* SmCu3Zn2 intermetallic in Cmmm, orthorhombic, neutral missing copper atom (v_Cu), Cu-rich: ML-r2SCAN meta-GGA energy of formation 0.93 eV
* SrRu2Ge2 in I4/mmm, neutral Ru vacancy, Ru-rich: ML-r2SCAN meta-GGA energy of formation 1.28 eV